Machine-learning estimates, not calculations

compound & theory & remark & work of interfacial separation [J/m2] \\
\hline
hexagonal titanium(0001) on a tetragonal silver aluminum selenide (103) substrate & ML-estimated r2SCAN+rVV10 & this method failed a lab check: work of separation & 2.82 \\
hexagonal Pm(0001) on a cubic scandium nitride (100) substrate & ML-estimated r2SCAN+rVV10 & this method failed a lab check: work of separation & 1.72 \\
rutile-type ruthenium dioxide (100) on an A15 trichromium silicide (100) substrate & ML-estimated r2SCAN+rVV10 & - & 4.79 \\
hexagonal zirconium(0001) on a cubic actinium dihydride (110) substrate & ML-estimated r2SCAN+rVV10 & - & 1.82 \\
Pm-3n Mo3Ge(100) on Immm V3B4(110) & ML-estimated r2SCAN+rVV10 & - & 4.17 \\
cubic PdCu$_{3}$(110) on a cubic SnF$_{3}$(110) substrate & ML-estimated r2SCAN+rVV10 & this method failed a lab check: work of separation & 1.3 \\
NaCl-type holmium monosulfide (100) on a hexagonal titanium monoselenide (10-10) substrate & ML-estimated r2SCAN+rVV10 & - & 0.82 \\
t-HfO$_{2}$(001) on a trigonal cadmium metaarsenate (10-10) substrate & ML-estimated r2SCAN+rVV10 & - & 1.47 \\
Pm-3m PrB6(111) on P-3m1 MgAl2C2(0001) & ML-estimated r2SCAN+rVV10 & this method failed a lab check: work of separation & 1.63 \\
hexagonal silicon nitride (10-10) on an orthorhombic Li$_{2}$PdO$_{2}$(001) substrate & ML-estimated r2SCAN+rVV10 & - & 2.69 \\
P-6m2 MoP(10-11) on P6/mmm NbB2(11-20) & ML-estimated r2SCAN+rVV10 & - & 3.59 \\
hexagonal tungsten mononitride (0001) on an A15 tungsten(110) substrate & ML-estimated r2SCAN+rVV10 & - & 6.66 \\
rhombohedral LiPb(10-11) on a monoclinic indium tantalate (010) substrate & ML-estimated r2SCAN+rVV10 & this method failed a lab check: work of separation & 1.87 \\
tetragonal Y$_{2}$BiO$_{2}$(103) on a tetragonal Sr$_{4}$As$_{2}$O(101) substrate & ML-estimated r2SCAN+rVV10 & this method failed a lab check: work of separation & 0.77 \\
P63/mmc La(0001) on C2/m Sc2Si2O7(110) & ML-estimated r2SCAN+rVV10 & this method failed a lab check: work of separation & 1.21 \\
hexagonal LiPd(10-11) on a rhombohedral bismuth selenide (0001) substrate & ML-estimated r2SCAN+rVV10 & this method failed a lab check: work of separation & 1.29 \\
rhombohedral arsenic(0001) on a face-centered cubic gold(111) substrate & ML-estimated r2SCAN+rVV10 & - & 1.1 \\
pyrite-type palladium diarsenide (111) on a hexagonal Ti$_{2}$AlC(0001) substrate & ML-estimated r2SCAN+rVV10 & - & 4.15 \\
hexagonal Hf$_{3}$Al$_{3}$C$_{5}$(0001) on a cubic rubidium auride (110) substrate & ML-estimated r2SCAN+rVV10 & this method failed a lab check: work of separation & 1.52 \\
cubic rubidium hexachlorostannate (110) on an orthorhombic Sr$_{3}$GeO(100) substrate & ML-estimated r2SCAN+rVV10 & - & 1.4 \\
Im-3m Nb(100) on Fm-3m Fe3Al(110) & ML-estimated r2SCAN+rVV10 & - & 3.95 \\
C49 hafnium digermanide (010) on a monoclinic Bi$_{2}$In$_{4}$S$_{9}$(001) substrate & ML-estimated r2SCAN+rVV10 & this method failed a lab check: work of separation & 1.75 \\
P63/mmc Ti2AlC(0001) on Pmmn Cu3Al(100) & ML-estimated r2SCAN+rVV10 & - & 4.16 \\
orthorhombic Cu$_{3}$Sn(100) on a Cu3Au-type NbIr$_{3}$(110) substrate & ML-estimated r2SCAN+rVV10 & - & 3.85 \\